Estimates from a network trained on simulations for materials that may not exist (not simulated directly):

compound	functional	remark	result
Ga$_{0.7}$La$_{0.3}$O$_{0.91}$N$_{0.39}$ deposited on GaN	ML-r²SCAN with hybrid band edges	a learned potential made the glass; this method failed a lab check	conduction band discontinuity (Ga$_{0.7}$La$_{0.3}$O$_{0.91}$N$_{0.39}$ relative to GaN) 0.68 eV
amorphous Sc0.8B0.2O1.5 on GaN	ML-r²SCAN with hybrid band edges	a learned potential made the glass; this method failed a lab check	conduction band discontinuity (Sc$_{0.8}$B$_{0.2}$O$_{1.5}$ relative to GaN) 2.17 eV
Hf$_{0.8}$Ge$_{0.2}$O$_2$ deposited on 4H-SiC	ML-r²SCAN with hybrid band edges	a learned potential made the glass; this method failed a lab check	conduction band discontinuity (Hf$_{0.8}$Ge$_{0.2}$O$_2$ relative to 4H-SiC) 0.89 eV
B$_2$Mg$_2$O$_5$ deposited on 4H-SiC	ML-r²SCAN with hybrid band edges	a learned potential made the glass; this method failed a lab check	conduction band discontinuity (B$_2$Mg$_2$O$_5$ relative to 4H-SiC) 1.59 eV